Formula & Symmetry & Functional & Result \\
\hline
MgPd2In & P4/mmm & ML-r2SCAN meta-GGA & plasma frequency ωp 7.41 eV \\
MnGe & C2/m & ML-r2SCAN meta-GGA & plasma frequency ωp 2.69 eV \\
In3 Ti5 & P6_3/mcm & ML-r2SCAN meta-GGA & plasma frequency ωp 1.58 eV \\
Mg2MnIr4Ge3 & P-4m2 & ML-r2SCAN meta-GGA & plasma frequency ωp 2.52 eV \\
Cr6 Ir5 Sr2 Te18 & C2/m & ML-r2SCAN meta-GGA & plasma frequency ωp 1.34 eV \\
antiperovskite Co3CuN & - & ML-r²SCAN, from the Fermi surface & average plasma frequency ωp 3.24 eV \\
Ta3SiC2 & P63/mmc & ML-r2SCAN meta-GGA & plasma energy ħω_p (r2SCAN) 4.81 eV \\
Al3 Cr1 Ti12 & P-6m2 & ML-r2SCAN meta-GGA & plasma frequency ωp 1.84 eV \\
Ga2 Mn2 Si3 Ti7 Y1 & P-6m2 & ML-r²SCAN, from the Fermi surface & average plasma frequency ωp 1.98 eV \\
Mg5 Ni2 Y4 & P2/m & ML-r2SCAN meta-GGA & plasma frequency ωp 3.22 eV \\
B2 Mn5 Sc2 Ta1 & P4/mbm & ML-r2SCAN meta-GGA & plasma frequency ωp 3.07 eV \\
Ag4 Pd5 Pt1 & P4/mmm & ML-r2SCAN meta-GGA & plasma frequency ωp 5.60 eV \\